Q: What does ML-r²SCAN give for ordered BeSn₀.₅Ge₀.₅Sb₂ (I4̄)?
A: The estimated band gap is 0.14 eV.

Task: estimate the ML-r²SCAN+rVV10 result for Sb₄Pt₃Au₅S₃ (P4̄).
Answer: estimated band gap 0.00 eV

Q: What does ML-r²SCAN give for SrAl₂O₄ (strontium aluminate) (Ama2)?
A: The estimated band gap is 4.79 eV.

Q: What does ML-r²SCAN give for Al₃Ga₉NiBi₂ (Pm)?
A: The estimated band gap is 0.00 eV.